# Approximate values from a learned model for real and hypothetical materials

We ran ML-r²SCAN shifted to the HSE06 gap on NaMgF3 (space group Pnma) and found that its long-wavelength birefringence is 0.0011. When Y2AlInGa4O12 (space group Cm, monoclinic) is calculated with ML-r²SCAN shifted to the HSE06 gap, the long-wavelength birefringence is 0.032. When C10H8Cu2O8 (space group P21/c, monoclinic) is calculated with ML-r²SCAN+rVV10 shifted to the HSE06 gap, the long-wavelength birefringence is 0.203. When CuCoS2 (space group P63/mmc, hexagonal) is calculated with ML-r²SCAN shifted to the HSE06 gap, the long-wavelength birefringence is 0.071. When Sm11La5O24 (space group P1, triclinic) is calculated with ML-r²SCAN shifted to the HSE06 gap, the long-wavelength birefringence is 0.0027. We ran ML-r²SCAN shifted to the HSE06 gap on NaCr2AlO8 (space group P-1, triclinic) and found that its long-wavelength birefringence is 0.069. When ZrNpMnAg2BiO9 (space group R3m, rhombohedral) is calculated with ML-r²SCAN shifted to the HSE06 gap with spin–orbit coupling, the long-wavelength birefringence is 0.063. We ran ML-r²SCAN+rVV10 shifted to the HSE06 gap on CsSr2NpS5 (space group Immm, orthorhombic) and found that its long-wavelength birefringence is 0.194. When C26H22CaN4O10 (space group P-1, triclinic) is calculated with ML-r²SCAN+rVV10 shifted to the HSE06 gap, the long-wavelength birefringence is 0.42. We ran ML-r²SCAN+U shifted to the HSE06 gap on Na2ZnCoCl6 (space group P21/c, monoclinic) and found that its long-wavelength birefringence is 0.0057. When KPdSeF10 (space group P21/m, monoclinic) is calculated with ML-r²SCAN shifted to the HSE06 gap, the long-wavelength birefringence is 0.120. When CsScSe2S (space group P-1, triclinic) is calculated with ML-r²SCAN+rVV10 shifted to the HSE06 gap, the long-wavelength birefringence is 0.34. We ran ML-r²SCAN shifted to the HSE06 gap with spin–orbit coupling on KRhI4 (space group C2/m, monoclinic) and found that its long-wavelength birefringence is 0.242. When C14H6Ag2N2O10U (space group P-1, triclinic) is calculated with ML-r²SCAN+rVV10 shifted to the HSE06 gap, the long-wavelength birefringence is 0.31. When K2CaBeGe4SO14 (space group Pc, monoclinic) is calculated with ML-r²SCAN shifted to the HSE06 gap, the long-wavelength birefringence is 0.0149. We ran ML-r²SCAN+rVV10 shifted to the HSE06 gap on NaCa5In2Cl13 (space group Cm) and found that its long-wavelength birefringence is 0.0210. We ran ML-r²SCAN shifted to the HSE06 gap on Ba2Ca2H6IBr (space group P3m1, trigonal) and found that its long-wavelength birefringence is 0.0245. When LaDySc2N4 (space group P21, monoclinic) is calculated with ML-r²SCAN shifted to the HSE06 gap, the long-wavelength birefringence is 0.068. We ran ML-r²SCAN+rVV10 shifted to the HSE06 gap on SrTmO2I (space group P21/m, monoclinic) and found that its long-wavelength birefringence is 0.061. We ran ML-r²SCAN shifted to the HSE06 gap with spin–orbit coupling on RbNa2HoCd2I4Br6 (space group Cm, monoclinic) and found that its long-wavelength birefringence is 0.044. We ran ML-r²SCAN+U shifted to the HSE06 gap on LuZnS3 (space group Cc, monoclinic) and found that its long-wavelength birefringence is 0.167. We ran ML-r²SCAN shifted to the HSE06 gap on Na2CaCeS4 (space group P2/m, monoclinic) and found that its long-wavelength birefringence is 0.204. When MgMo2PtW2O12 (space group P21/c, monoclinic) is calculated with ML-r²SCAN shifted to the HSE06 gap, the long-wavelength birefringence is 0.216. When Rb3U2OBr10 (space group I4/mmm) is calculated with ML-r²SCAN+rVV10 shifted to the HSE06 gap, the long-wavelength birefringence is 0.190.